Output of a DFT surrogate for known or invented materials (not calculations)

We ran ML-DFT (r2SCAN) on a V$_{3}$Lu gate on a-Al$_{2}$O$_{3}$ (remark: a learned potential made the glass) and found that its unrelaxed work of separation is 3.42 J/m2.
When the neutral iron vacancy (VFe) in hexagonal Ta$_{2}$MnFe$_{3}$ (space group P6$_{3}$/mmc) (Fe-rich conditions) is calculated with ML-DFT (r2SCAN), the formation energy is 2.61 eV.
When fluorine at the oxygen position (FO) in triclinic Al$_{17}$O$_{21}$N$_{3}$ (space group P1) (defect formation energy minimized over growth conditions) is calculated with ML-r2SCAN with HSE06 band edges (remark: further charges may be stable), the formation energy for E$_{F}$ in the middle of the band gap is 0.05 eV.
When P-3m1 BaMg2As2(0001) on F-43m ZnS(100) is calculated with ML-r2SCAN+rVV10 (remark: this method failed a lab check), the separation work is 1.06 J/m2.
When tetragonal CrSnPbO$_{6}$ (space group P4$_{2}$nm) is calculated with ML-r2SCAN+U, the hole effective mass m$_{h}$* is 3.7 m_e.
We ran ML-DFT (r2SCAN) on rhombohedral ScZr$_{3}$Mn$_{8}$ (space group R3m) and found that its bulk modulus K is 72 GPa.
We ran ML-hybrid DFT (HSE06) on monoclinic In$_{2}$Hf$_{3}$O$_{9}$ (space group C2) and found that its predicted VBM–CBM gap is 4.43 eV.
We ran ML-r2SCAN+rVV10 with HSE06 band edges on hexagonal copper(II) sulfide (0001) deposited on chalcopyrite copper aluminum ditelluride (110) (remark: this method failed a lab check) and found that its Schottky barrier Φ$_{n}$ is 1.41 eV.
We ran ML-r2SCAN+rVV10 on triclinic Cs$_{4}$BiAsF$_{12}$ (space group P1) (remark: without LO-TO splitting) and found that its maximum zone-center phonon frequency (no LO-TO splitting) is 640 cm^-1.
When the boron arsenide (001)/nickel germanide interface is calculated with ML-DFT (r2SCAN), the interface energy per unit area is 1.07 J/m2.
When Sc4Ga3S (space group I4/mmm) is calculated with ML-DFT (r2SCAN), the intrinsic resistivity at 300 K is 39.0 μΩ cm.
When amorphous SiO2/HfO2 with an oxide layer of 75% P and 25% Nd is calculated with ML-DFT (r2SCAN) (remark: a learned potential made the glass; this method failed a lab check; the HfO2 is largely crystalline), the ΔV$_{T}$ is -0.495 V.
When a-Ge$_{28}$As$_{34}$Te$_{38}$ is calculated with ML-r2SCAN+rVV10 (remark: a learned potential made the glass), the Young's modulus E is 26.2 GPa.
When rhombohedral Tl$_{3}$PbAl$_{7}$S$_{13}$ (space group R3c) is calculated with ML-G0W0 with spin-orbit coupling, the predicted VBM–CBM gap is 4.14 eV.
We ran ML-r2SCAN with hybrid band edges on 4H-SiC with an a-Er$_{0.5}$Ca$_{0.5}$O$_{0.76}$N$_{0.33}$ overlayer (remark: a learned potential made the glass; this method failed a lab check; 4f levels left out) and found that its conduction band discontinuity (barrier for electrons) is -0.59 eV.
When hexagonal Ca$_{2}$ErMg$_{6}$ (space group P6/mmm) is calculated with ML-DFT (r2SCAN), the bulk modulus K is 33.5 GPa.